These calculated values have been blurred a little, so none is exact.

Turning to a Ga0.375In0.625As/Al0.375In0.625As heterostructure on InP(001), the approximate HSE06 + SOC conduction-band offset (In0.625Al0.375As minus In0.625Ga0.375As) amounts to about 0.4 eV.
The approximate HSE06 + SOC data give the conduction-band offset (GaAs0.625P0.375 minus Al0.25Ga0.75As) for a Ga0.75Al0.25As/GaP0.375As0.625 heterostructure on GaAs(001) as 0.02 eV.
Approximate HSE06 + SOC | InP/In0.875Ga0.125As0.375P0.625 on InP(110) | conduction-band offset (In0.875Ga0.125As0.375P0.625 minus InP) | about -0.27 eV
Using approximate HSE06 + SOC, we find that the conduction-band offset (Al0.9375Ga0.0625Sb minus InAs0.8125Sb0.1875) for an InSb0.1875As0.8125/Ga0.0625Al0.9375Sb heterostructure on In0.125Ga0.875Sb(001) is about 1.52 eV.
Approximate HSE06 + SOC | Al0.125Ga0.875Sb/In0.5Ga0.5As on AlP0.375Sb0.625(001) | conduction-band offset (In0.5Ga0.5As minus Al0.125Ga0.875Sb) | -0.8 eV
[approximate HSE06 + SOC] The conduction-band offset (GaSb minus Al0.625Ga0.375Sb) for a Ga0.375Al0.625Sb/GaSb heterostructure on GaSb(001) is -0.4 eV.
Approximate HSE06 + SOC conduction-band offset (In0.75Ga0.25As0.875P0.125 minus In0.6875Ga0.3125As) for a Ga0.3125In0.6875As/In0.75Ga0.25As0.875P0.125 heterostructure on InP(001): about 0.06 eV.
The value we adopt for the approximate dielectric-dependent hybrid + SOC conduction-band offset (β-Ga2O3 minus β-Al0.75Ga1.25O3) of a β-Ga1.25Al0.75O3/β-Ga2O3 heterostructure on β-Al0.25Ga1.75O3(−201) is -0.35 eV.
[approximate HSE06 + SOC] The conduction-band offset (In0.125Al0.875As0.375Sb0.625 minus AlSb) for AlSb/In0.125Al0.875As0.375Sb0.625 on InAs(110) is 0.32 eV.
Within approximate HSE06 + SOC, the conduction-band offset (Hg0.4375Cd0.25Mg0.3125Se minus ZnTe) for ZnTe/Hg0.4375Cd0.25Mg0.3125Se on ZnTe(001) comes to -1.7 eV.
